# Output of a DFT surrogate for materials that may not exist

Ba4PtTi2O10 (space group #64), Ga substituting for Ti by ML-r2SCAN with HSE06 band edges (remark: further charges may be stable) => transition level above valence band (0/-1) 0.8 eV